# Learned estimates of DFT results for materials that may not exist

ML-r2SCAN, quasi-harmonic to first order run on Sc3Ni2Be4 (I41/amd, #141) finished: average linear CTE at 300 K (r2SCAN) = 11.4 ppm/K
ML-r2SCAN, quasi-harmonic to first order run on Gd3Ir3Pd20Pt2 (P63/m, #176) finished: average linear CTE at 300 K (r2SCAN) = 10.8 ppm/K
ML-r2SCAN, quasi-harmonic to first order run on HfTi2N4 (Fd-3m, #227) finished: average linear CTE at 300 K (r2SCAN) = 8.4 ppm/K
ML-r2SCAN, quasi-harmonic to first order run on In2Ga4O9 (P63/mcm, #193) finished: average linear CTE at 300 K (r2SCAN) = 5.9 ppm/K
ML-r2SCAN, quasi-harmonic to first order run on Mg3TiCu9Pd3 (Pmm2) finished: average linear CTE at 300 K (r2SCAN) = 15.1 ppm/K
ML-r2SCAN meta-GGA run on Ba2ZrO4 (Pnma) finished: α_V/3 at 300 K = 12.2 ppm/K
ML-r2SCAN, quasi-harmonic to first order run on ThGaSi (P6/mmm, #191) finished: average linear CTE at 300 K (r2SCAN) = 10.7 ppm/K
ML-r2SCAN meta-GGA run on Sr4Cd3Si5 (P-6m2, #187) finished: α_V/3 at 300 K = 14.6 ppm/K
ML-r2SCAN, quasi-harmonic to first order run on Y3AlGeSi4 (I41md) finished: average linear CTE at 300 K (r2SCAN) = 14.1 ppm/K
ML-r2SCAN meta-GGA run on YCdScTe4 (C2/c, #15) finished: α_V/3 at 300 K = 9.3 ppm/K
ML-r2SCAN meta-GGA run on Sc6Nb5Ge3N2 (Fm-3m, #225) finished: α_V/3 at 300 K = 8.2 ppm/K
ML-r2SCAN, quasi-harmonic to first order run on Sc20Cr6GeSb6As (P3m1) finished: average linear CTE at 300 K (r2SCAN) = 12.0 ppm/K
ML-r2SCAN meta-GGA run on NbFe4Ni15 (P4/mmm, #123) finished: α_V/3 at 300 K = 10.1 ppm/K
ML-r2SCAN, quasi-harmonic to first order run on Nd3YO6 (R-3, #148) finished: average linear CTE at 300 K (r2SCAN) = 6.6 ppm/K
ML-r2SCAN meta-GGA run on Cu2CaSnSe4 (I-42m, #121) finished: α_V/3 at 300 K = 8.8 ppm/K
ML-r2SCAN, quasi-harmonic to first order run on UOsBe (Ima2, #46) finished: average linear CTE at 300 K (r2SCAN) = 7.8 ppm/K
ML-r2SCAN meta-GGA run on RuB (P-6m2) finished: α_V/3 at 300 K = 5.2 ppm/K
ML-r2SCAN meta-GGA run on Ca5Au2N4 (P4/ncc, #130) finished: α_V/3 at 300 K = 11.3 ppm/K
ML-r2SCAN, quasi-harmonic to first order run on Zr6Ge2B (P-62m, #189) finished: average linear CTE at 300 K (r2SCAN) = 7.7 ppm/K
ML-r2SCAN meta-GGA run on TlGa26As27 (F-43m, #216) finished: α_V/3 at 300 K = 6.6 ppm/K
ML-r2SCAN, quasi-harmonic to first order run on Zr2Ti3Fe2Ag3Pt5 (F-43m, #216) finished: average linear CTE at 300 K (r2SCAN) = 10.4 ppm/K
ML-r2SCAN meta-GGA run on AcCoC2 (Amm2, #38) finished: α_V/3 at 300 K = 7.6 ppm/K
ML-r2SCAN meta-GGA run on Mg3Ir (Pm-3m, #221) finished: α_V/3 at 300 K = 13.2 ppm/K
ML-r2SCAN meta-GGA run on Sc3Ga5O12 (Cm, #8) finished: α_V/3 at 300 K = 4.8 ppm/K
ML-r2SCAN+rVV10, quasi-harmonic to first order run on HfBiP2 (P41212, #92) finished: average linear CTE at 300 K (r2SCAN) = 9.2 ppm/K
ML-r2SCAN meta-GGA run on SrGaSiAg2 (I4/mmm) finished: α_V/3 at 300 K = 17.7 ppm/K
ML-r2SCAN, quasi-harmonic to first order run on Mg2Ni3O8 (P213, #198) finished: average linear CTE at 300 K (r2SCAN) = 5.6 ppm/K
ML-r2SCAN meta-GGA run on Sm3YO6 (R-3, #148) finished: α_V/3 at 300 K = 6.4 ppm/K
ML-r2SCAN+rVV10, quasi-harmonic to first order run on Sr3In2O6 (I4/mmm, #139) finished: average linear CTE at 300 K (r2SCAN) = 12.4 ppm/K
ML-r2SCAN, quasi-harmonic to first order run on GeHf2O6 (C2, #5) finished: average linear CTE at 300 K (r2SCAN) = 4.7 ppm/K
ML-r2SCAN, quasi-harmonic to first order run on V4Cr7FeB16 (Cmcm) finished: average linear CTE at 300 K (r2SCAN) = 6.0 ppm/K
ML-r2SCAN+rVV10, quasi-harmonic to first order run on LiLa6Sn2AuS14 (P63, #173) finished: average linear CTE at 300 K (r2SCAN) = 11.8 ppm/K